Surrogate-model predictions

Formula, Space group, System, Functional, Remark, Result
rhombohedral perovskite LaAlO3, -, K_Al-V_La complex, ML-estimated HSE06, shallow levels aren't counted, +1/0 transition level relative to the CBM (downward) 4.81 eV
monoclinic HfO2, P21/c, nearest-neighbor pair of Lu on the Hf site and Fe substituting for Hf, ML-predicted HSE06, -, binding energy of the neutral pair 0.68 eV
wurtzite AlN, -, interstitial Co as a nearest neighbour of P occupying one Al site, ML-HSE06, -, fixed-charge binding energy (q = -1) 2.54 eV
θ-Al2O3, -, nitrogen atom occupying an oxygen site next to zirconium in place of one aluminum atom, surrogate HSE06, -, binding energy (positive if they attract) (N_O(-1) + Zr_Al(0) → N_O–Zr_Al(-1)) 0.32 eV
SiC, F-43m, "K hopping via vacancies, 3C, on Si's site, paired with a vacancy of Si, charge -2", estimated r2SCAN, -, kinetic barrier to long-range diffusion 3.92 eV
beta-Si3N4, P63/m, substitutional Ag on the Si sublattice next to Ge substituting for Si, ML-HSE06, -, "energy lowering upon pairing, Ag_Si(-1) + Ge_Si(0) → Ag_Si–Ge_Si(-1) 0.13 eV"
BAs, -, "Be_B with a neighbouring V_B, q = +2, zinc-blende", estimated HSE06, -, migration energy 3.12 eV
bixbyite In2O3, -, Fe on In's site next to Na on In's site, ML-estimated HSE06, shallow levels aren't counted, transition level for +2/+1 relative to the VBM 0.04 eV